Machine-learning estimates (not first-principles results).

ML-r2SCAN+rVV10 run on Sr₁₂FeSi₃S₂₀ (Pm), absolute temperature 300 K finished: phonon thermal conductivity of the isotopically pure crystal = 0.88 W m-1 K-1
ML-r2SCAN meta-GGA run on K₂Li₂In₂Si₈O₂₁ (P-1), absolute temperature 300 K finished: phonon thermal conductivity of the isotopically pure crystal = 1.86 W m-1 K-1
ML-r2SCAN+rVV10 run on Mg₂VNi₃Bi₃ intermetallic (Cc), temperature: 300 finished: mean κ_lat at room temperature with no phonon–isotope scattering (r2SCAN phonon BTE) = 4.3 W m-1 K-1
ML-r2SCAN meta-GGA run on cesium terbium cadmium selenide CsTbCdSe₃ (Cmcm) finished: mean κ_lat at room temperature with no phonon–isotope scattering (r2SCAN phonon BTE) = 1.15 W m-1 K-1
ML-r2SCAN+U run on barium chromium tungsten oxide Ba₄Cr₅W₂O₁₇ (R3m), absolute temperature 300 K finished: phonon thermal conductivity of the isotopically pure crystal = 3.9 W m-1 K-1
ML-r2SCAN meta-GGA run on dysprosium tungsten nitride DyWN₃ (Pna2₁), absolute temperature 300 K finished: phonon thermal conductivity of the isotopically pure crystal = 7.2 W m-1 K-1
ML-r2SCAN meta-GGA run on ordered MgTe₀.₄Se₀.₂S₀.₄ (P-1) finished: mean κ_lat at room temperature with no phonon–isotope scattering (r2SCAN phonon BTE) = 2.50 W m-1 K-1
ML-r2SCAN meta-GGA run on magnesium zirconium titanium oxide Mg₃Zr₂TiO₉ (P-3m1), absolute temperature 300 K finished: phonon thermal conductivity of the isotopically pure crystal = 4.9 W m-1 K-1
ML-r2SCAN meta-GGA run on Ac3MgCdGe2P7 (P-4m2) finished: mean κ_lat at room temperature with no phonon–isotope scattering (r2SCAN phonon BTE) = 3.11 W m-1 K-1
ML-r2SCAN+U run on YCoAs3O7 (Cmme), at 300 K finished: phonon thermal conductivity of the isotopically pure crystal = 2.69 W m-1 K-1
ML-r2SCAN meta-GGA run on thulium copper oxide TmCuO₃ (Pnma), absolute temperature 300 K finished: phonon thermal conductivity of the isotopically pure crystal = 8.1 W m-1 K-1
ML-r2SCAN meta-GGA run on ordered Sr₀.₅Ca₀.₅WO₄ (I-4), absolute temperature 300 K finished: phonon thermal conductivity of the isotopically pure crystal = 2.22 W m-1 K-1
ML-r2SCAN+rVV10 run on IrGa2Se4 (C2), at 300 K finished: phonon thermal conductivity of the isotopically pure crystal = 7.1 W m-1 K-1
ML-r2SCAN+U run on manganese cobalt niobium oxide Mn₃CoNb₂O₉ (P-3m1), absolute temperature 300 K finished: phonon thermal conductivity of the isotopically pure crystal = 3.15 W m-1 K-1
ML-r2SCAN meta-GGA run on Sr2GdRuO6 (R3), at 300 K finished: phonon thermal conductivity of the isotopically pure crystal = 2.86 W m-1 K-1
ML-r2SCAN meta-GGA run on Tl₂CuCdCrS₄ (C2/m) finished: mean κ_lat at room temperature with no phonon–isotope scattering (r2SCAN phonon BTE) = 0.79 W m-1 K-1
ML-r2SCAN+rVV10 run on CsRbAu₂ZrTe₄ (P2) finished: mean κ_lat at room temperature with no phonon–isotope scattering (r2SCAN phonon BTE) = 0.36 W m-1 K-1
ML-r2SCAN meta-GGA run on HfPdSn intermetallic (I2₁2₁2₁) finished: mean κ_lat at room temperature with no phonon–isotope scattering (r2SCAN phonon BTE) = 11.4 W m-1 K-1
ML-r2SCAN+U run on SrCoP₂O₇ (P2₁/c), absolute temperature 300 K finished: phonon thermal conductivity of the isotopically pure crystal = 2.42 W m-1 K-1
ML-r2SCAN meta-GGA run on yttrium scandium indium nitride Y₃Sc₉In₈N₂₀ (P1), absolute temperature 300 K finished: phonon thermal conductivity of the isotopically pure crystal = 7.2 W m-1 K-1
ML-r2SCAN meta-GGA run on ordered Ba₀.₅Sr₁.₅SeO₅ (Pna2₁), absolute temperature 300 K finished: phonon thermal conductivity of the isotopically pure crystal = 1.13 W m-1 K-1
ML-r2SCAN+rVV10 run on lithium uranium sulfide Li₆US₆ (R-3m) finished: mean κ_lat at room temperature with no phonon–isotope scattering (r2SCAN phonon BTE) = 5.0 W m-1 K-1
ML-r2SCAN+rVV10 run on Ca₂GeBiCl (Cmc2₁), absolute temperature 300 K finished: phonon thermal conductivity of the isotopically pure crystal = 1.09 W m-1 K-1
ML-r2SCAN meta-GGA run on cesium zinc tin sulfide Cs₂ZnSnS₄ (C2), absolute temperature 300 K finished: phonon thermal conductivity of the isotopically pure crystal = 0.69 W m-1 K-1
ML-r2SCAN meta-GGA run on hexagonal Al₄SiC₄, absolute temperature 300 K finished: phonon thermal conductivity of the isotopically pure crystal = 27.3 W m-1 K-1
ML-r2SCAN meta-GGA run on K2Rb2HgBi2 (R-3m), temperature: 300 finished: mean κ_lat at room temperature with no phonon–isotope scattering (r2SCAN phonon BTE) = 0.55 W m-1 K-1
ML-r2SCAN+rVV10 run on InSiS₃ (P-31m) finished: mean κ_lat at room temperature with no phonon–isotope scattering (r2SCAN phonon BTE) = 5.6 W m-1 K-1
ML-r2SCAN meta-GGA run on GeC (P1), at 300 K finished: phonon thermal conductivity of the isotopically pure crystal = 131 W m-1 K-1
ML-r2SCAN+rVV10 run on ordered Cs₀.₅K₀.₅Te (P-62m) finished: mean κ_lat at room temperature with no phonon–isotope scattering (r2SCAN phonon BTE) = 0.57 W m-1 K-1
ML-r2SCAN meta-GGA run on Nd2Nb2O7Cl2 (Cmc21) finished: mean κ_lat at room temperature with no phonon–isotope scattering (r2SCAN phonon BTE) = 3.2 W m-1 K-1
ML-r2SCAN meta-GGA run on ZnMg3O4 (Pm-3m) finished: mean κ_lat at room temperature with no phonon–isotope scattering (r2SCAN phonon BTE) = 23.3 W m-1 K-1
ML-r2SCAN+rVV10 run on InGaSe₃S₂ (Cc) finished: mean κ_lat at room temperature with no phonon–isotope scattering (r2SCAN phonon BTE) = 1.66 W m-1 K-1